To the reader: each result here is what a machine-learned model estimates the named functional would give, not a calculation or measurement. Some random noise has been added.

The predicted relaxed adhesion energy (work per area to split the interface, minimized over which surface keeps the impurity) for Co(0001) in contact with Al-terminated V2AlC(0001) across an interface containing 3/4 ML of Cl (remark: this method has passed no lab check, and failed one on pairs that react), using surrogate r2SCAN+rVV10, is about 1.9 J/m2.
If you need the interfacial work of separation for the Rh(111)/LaAlO3(10-10) interface with C at a coverage of 1/2 ML (remark: this method failed a lab check: a work of adhesion's change between two substrates), surrogate r2SCAN+rVV10 gives 0.8 J/m2.
The surrogate r2SCAN+rVV10 prediction for the separation energy per unit area (after relaxation, impurity kept on the side that minimizes the energy) of an overlayer of Sr(111) on TaN-terminated Ta2N(-12-11) with Si at a dose of 4.9e14 cm^-2 at the buried interface (remark: this method has passed no lab check, and failed one on pairs that react) is 2.2 J/m2.
Here the work of separation for the Au(001)/IrO2(100) interface after the addition of Ti at an areal density of 9.4 nm^-2 (remark: not checked against measurements) is given by surrogate r2SCAN as 0.9 J/m2.
Note on the W(110)/Ni2Si(210) boundary decorated with an amount of N equivalent to 0.94 ML (remark: this method has passed no lab check, and failed one on pairs that react): relaxed interfacial work of separation with surrogate r2SCAN+rVV10 is 2.1 J/m2.
The short answer is that the surrogate r2SCAN+rVV10 interfacial work of separation (both surfaces relaxed, impurity retained by the one that binds it more strongly) for CuAu(101) on YB6(111) with H impurities at 4.3e14 cm⁻² trapped beneath the film (remark: this method has passed no lab check, and failed one on pairs that react) is 1.6 J/m2.
For reference, the surrogate r2SCAN+rVV10 separation energy per unit area (after relaxation, impurity kept on the side that minimizes the energy) for the Ru(0001)-on-C-terminated WC(0001) interface carrying an amount of O equivalent to 0.62 ML (remark: this method has passed no lab check, and failed one on pairs that react) is 1.6 J/m2.
For W(110) bonded to WSi2(110) with 8.5e14 atoms/cm² of F in between (remark: not checked against measurements), we find the surrogate r2SCAN relaxed work of separation (cost per unit area of detaching the film, with the impurity on the more favourable face) to be 0.81 J/m2.
The table lists the surrogate r2SCAN+rVV10 relaxed adhesion energy (work per area to split the interface, minimized over which surface keeps the impurity) for the Ag(001)/corundum-structured In2O3(0001) junction incorporating Si at 0.20 monolayer coverage (remark: this method failed a lab check: a work of adhesion's change between two substrates) as 1.40 J/m2.
The relaxed separation work (lower of the values for leaving the impurity on the film or on the substrate) for a layer of Cr(110) on a substrate of KCl(110) with Ti at a dose of 3.6e14 cm^-2 sandwiched between them (remark: not checked against measurements), according to surrogate r2SCAN, is 0.7 J/m2.
What does surrogate r2SCAN+rVV10 give for the relaxed work of separation (impurity left on the energetically preferred surface) of the interface between Co(0001) and α-cristobalite-structured SiO2(101) containing B at an areal density of 11.0 nm^-2 (remark: this method failed a lab check: a work of adhesion's change between two substrates)? 0.56 J/m2.
In surrogate r2SCAN, the relaxed work of separation (cost per unit area of detaching the film, with the impurity on the more favourable face) associated with an interface holding F at 0.77 monolayer coverage between Pt(001) and IrO2(110) (remark: not checked against measurements) is 1.15 J/m2.
The predicted relaxed adhesion energy (work per area to split the interface, minimized over which surface keeps the impurity) for Sn(100) in contact with Ta-terminated Ta2N(0001) across an interface containing 2.5 atoms of Cl per square nanometre (remark: this method has passed no lab check, and failed one on pairs that react), using surrogate r2SCAN+rVV10, is 2.1 J/m2.
